Estimated by a model fitted to DFT

Task: estimate the estimated HSE06 result for a nearest-neighbor Li(Si)–Ag(Si) pair in α-quartz SiO₂ (remark: shallow levels aren't counted).
Answer: (0/1-) thermodynamic transition level above the valence band edge 2.37 eV

Q: What does surrogate HSE06 give for a nearest-neighbor In(Hf)–Ag(Si) pair in zircon-type HfSiO₄ (remark: shallow levels aren't counted)?
A: The (3-/4-) thermodynamic transition level above the valence band edge is 3.33 eV.

Q: What does ML-estimated HSE06 give for a nearest-neighbor Mnᵢ–Ti(Ga) pair in zinc-blende GaP (remark: shallow levels aren't counted)?
A: The (0/1-) thermodynamic transition level above the valence band edge is 1.93 eV.

Task: estimate the ML-estimated HSE06 result for a nearest-neighbor N(O)–Cu(Zr) pair in zircon (ZrSiO₄) (remark: shallow levels aren't counted).
Answer: (1+/0) thermodynamic transition level above the valence band edge 2.25 eV

Task: estimate the ML-HSE06 result for S on Si's site next to interstitial Li in 4H-SiC (P63mc) (remark: shallow levels aren't counted).
Answer: (1+/0) thermodynamic transition level above the valence band edge 2.89 eV

Q: What does ML-HSE06 give for a nearest-neighbor Zn(Y)–N(O) pair in cubic Y₂O₃ (remark: shallow levels aren't counted)?
A: The (3+/2+) thermodynamic transition level above the valence band edge is 1.5 eV.

Q: What does ML-predicted HSE06 give for a nearest-neighbor Ta(Si)–In(Si) pair in Si₂N₂O (Cmc2₁) (remark: shallow levels aren't counted)?
A: The (1+/0) thermodynamic transition level above the valence band edge is 0.41 eV.

Task: estimate the ML-predicted HSE06 result for a nearest-neighbor Hf(B)–Ag(B) pair in c-BN (remark: shallow levels aren't counted).
Answer: (0/1-) thermodynamic transition level above the valence band edge 2.09 eV

Q: What does estimated HSE06 give for a nearest-neighbor Naᵢ–C(In) pair in bixbyite In₂O₃ (remark: shallow levels aren't counted)?
A: The (2+/0) thermodynamic transition level above the valence band edge is 2.56 eV.

Q: What does ML-predicted HSE06 give for a nearest-neighbor Nb(Ga)–Na(Ga) pair in monoclinic Ga₂O₃ (remark: shallow levels aren't counted)?
A: The (2+/1+) thermodynamic transition level above the valence band edge is 0.45 eV.

Task: estimate the estimated HSE06 result for a nearest-neighbor Niᵢ–Cu(Ga) pair in zinc-blende GaAs (F-43m) (remark: shallow levels aren't counted).
Answer: (1-/2-) thermodynamic transition level above the valence band edge 0.88 eV

Task: estimate the ML-HSE06 result for a nearest-neighbor Nb(Mo)–Lu(Mo) pair in 2H-MoS₂ (remark: shallow levels aren't counted).
Answer: (1-/2-) thermodynamic transition level above the valence band edge 0.4 eV